# Approximate values from a learned model for real and hypothetical materials

At the ML-r2SCAN+rVV10 level, the Mg(0001)/Ti-ended TiB₂(0001) interface (remark: this method failed a lab check) shows an interface separation energy of 2.77 J m-2.